Values estimated by a neural network for possibly hypothetical materials:

When largely disordered La on amorphous SiO2 is calculated with ML-r²SCAN (remark: a learned potential made the glass), the unrelaxed work of separation is 3.40 J/m².